Learned estimates of DFT results for materials that may not exist (not calculations)

* Sc8FeCu2 in C2/m: ML-r²SCAN shear modulus 34.5 GPa
* Cu3Ga2 in R-3m, (01-18) surface: ML-r²SCAN surface energy γ 1.00 J/m2
* Ti3Au on Si(001), with segregated Be: ML-r²SCAN interface energy per unit area 0.17 J/m2
* amorphous 46.8Ta2O5–38.7SiO2–10.5Sc2O3–4Al2O3 (mol%): ML-r²SCAN with HSE06's shift (remark: a learned potential made the glass; this method failed a lab check) estimated Tauc optical gap 4.94 eV
* Sc6FeSb2 in P-62m, (21-30) surface: ML-r²SCAN surface energy γ 1.11 J/m2
* Rb6YSb(BO3)6 in R-3, (10-11) surface, from the bulk band edges: ML-HSE06 VBM depth below vacuum 6.18 eV
* ZrIrAs in Pnma: ML-r²SCAN+rVV10 incompressibility 210 GPa
* ZrSiS(001) deposited on SrMg2Bi2(0001): ML-r²SCAN+rVV10 with HSE06 band edges (remark: this method failed a lab check) Ec − EF at the interface 1.22 eV